Output of a DFT surrogate for known or invented materials (not first-principles results)

ML-r2SCAN+rVV10 gives C14H12F3NO4 (P-1) a hole eff. mass of 12.1 m0.

ML-r2SCAN+U predicts that Li2NiHfO4 (P2/m) has a hole eff. mass of 2.08 m0.

ML-r2SCAN+U predicts that BaLaFeTaO6 (Pc) has a hole eff. mass of 15.2 m0.

ML-r2SCAN+rVV10 gives Ca4PCl5 (Immm) a hole eff. mass of 0.94 m0.

ML-r2SCAN+rVV10 predicts that AgGaTeO (Cc) has a hole eff. mass of 0.57 m0.

ML-r2SCAN+U predicts that CeAlSbO6 (P-31c) has a hole eff. mass of 2.74 m0.

ML-r2SCAN+rVV10 gives C10H13BrO4S (P-1) a hole eff. mass of 8.9 m0.

ML-r2SCAN+U gives K4Tl2Fe2CuO10 (Pmn2_1) a hole eff. mass of 4.4 m0.

ML-r2SCAN+rVV10 gives CsNaNpS3 (Cmcm) a hole eff. mass of 5.3 m0.

ML-DFT-r2SCAN predicts that Ca2Bi2O5 (P2_1/m) has a hole eff. mass of 1.72 m0.

ML-DFT-r2SCAN gives Ca(PF6)F (P-1) a hole eff. mass of 10.7 m0.

ML-r2SCAN+rVV10 gives C7H5BF2O3 (P21/c) a hole eff. mass of 5.4 m0.

ML-DFT-r2SCAN gives Ba2PaN3 (Cmme) a hole eff. mass of 0.86 m0.

ML-DFT-r2SCAN predicts that Li5AlSe4 (P-42m) has a hole eff. mass of 1.08 m0.

ML-DFT-r2SCAN gives NaPrAs2S6 (P2_1/c) a hole eff. mass of 2.11 m0.

ML-DFT-r2SCAN predicts that La2ZnPtO6 (P-1) has a hole eff. mass of 2.29 m0.